Estimates, from a fitted model

Columns: ML-estimated mean atomic volume [Å³]; ML-estimated modulus of rigidity [gigapascals]; ML-estimated bulk modulus [GPa]; ML-estimated thermal conductivity k [W m⁻¹ K⁻¹]
LiPd$_2$, 15.05, 40, 118, 71
OsP2Se3O2F12, 16.18, 8.0, 14.2, 1.20
SrNdFeO4, 13.41, 67, 140, 3.62
Na$_3$Al$_4$, 22.6, 20, 37.5, 19.2
TmFeSn, 20.2, 44, 89, 3.78
Tb2Ag2SeSO2, 17.64, 40, 85, 1.40
BaTi$_{0.82}$Fe$_{0.18}$O$_3$, 13.03, 74, 141, 2.16
ZnNb$_2$Tl$_4$S$_{12}$, 24.9, 14, 25.7, 0.75
CaCd$_2$, 25.7, 22, 41.1, 34.2
CuH$_{12}$Cl$_2$O$_6$ (C2/m), 9.58, 12, 24.0, 2.09
PdTe0.7Se0.3, 20.4, 21, 98, 12.0
HoNa6Bi3O9, 15.15, 28, 49.6, 1.18
CuBH$_4$IO$_4$, 11.43, 16, 32.3, 1.53
CsCrS$_2$, 24.6, 26, 44.1, 1.57
Rb$_2$Cr$_2$SiSeO$_8$, 14.52, 38, 66, 1.70
HoFe6Pt6, 14.82, 71, 204, 15.1
Ag2SbH9O2S3N2, 12.46, 9, 20.9, 0.55
Nb$_3$PbS$_6$, 21.0, 40, 68, 3.84
Ta$_9$As$_7$Ag, 17.59, 72, 172, 5.0
Hf$_3$MnO$_8$ (I-42m), 11.12, 90, 201, 3.03
NaNdAl4Se8, 25.1, 18, 33.0, 0.87
KIn$_2$RhF$_6$, 16.04, 21, 52, 1.39
Ta$_2$NCl$_{11}$O, 25.9, 6.2, 11.3, 0.78
CeCa2PtO6, 12.76, 61, 142, 3.38